Mg₂TeS (I4̄2d, #122) | ML-r2SCAN+rVV10 and r2SCAN | hole polaron binding: 69 meV
K₆AgAuO₅ (potassium silver gold oxide) (C2, #5) | ML-r2SCAN | hole polaron binding: 248 meV
SrCa2As2 (R3m) | ML-r2SCAN+rVV10 and r2SCAN | hole polaron binding: 50 meV
RbBaO₂ (rubidium barium oxide) (C2/m, #12) | ML-r2SCAN | hole polaron binding: 261 meV
ZnZrN₂ (zinc zirconium nitride) (Pna2₁, #33) | ML-r2SCAN | hole polaron binding: 124 meV
fergusonite samarium niobate | ML-r2SCAN | hole polaron binding: 271 meV
Rb3BeH5 (P-1) | ML-r2SCAN | hole polaron binding: 326 meV
C₉H₁₀NO₉Tb (Pnc2, #30) | ML-r2SCAN+rVV10 and r2SCAN | hole polaron binding: 266 meV